Surrogate-model predictions

Calculations on the Ni3Se2(10-11) (R32)/GaN(0001)A (P63mc) interface with ML-r²SCAN+rVV10 with HSE06 band edges (remark: this method failed a lab check) yield an electron barrier height of 0.84 eV.
With ML-r²SCAN+rVV10, we obtain for amorphous 47.9HfO2–31.2SrO–16.7ZrO2–4.2La2O3 (mol%) (remark: a learned potential made the glass) an energy of formation from the elements of -3.62 eV atom⁻¹.
Calculations on RbNaTe (P4/nmm) with ML-r²SCAN and r²SCAN+rVV10 yield a static dielectric constant κ of 6.9.
Calculations on LaEuCaO4 (I4mm) with ML-r2SCAN yield an effective mass of electrons of 16.3 mₑ.
Calculations on Sn(101)/1L phosphorene with ML-r²SCAN+rVV10 yield a work per unit area to rigidly separate the interface of 0.45 J/m^2.
With ML-HSE06, we obtain for interstitial Sn (Sn_i) in CsRb4SnP3 (C2/m) (remark: further charges may be stable) an E(+1/0) - E_VBM of 0.79 eV.
Calculations on SrP(10-10) (P-62m) covered by WSe2(0001) (P63/mmc) with ML-r²SCAN+rVV10 with HSE06 band edges yield an Ev(WSe2) - Ev(SrP) of -0.71 eV.
Calculations on Cd diffusing interstitially in Cd8Te7S (F-43m) (ion charge: 2, path: the easiest) with ML-r²SCAN+rVV10 on a learned potential's paths yield an Em of 0.51 eV.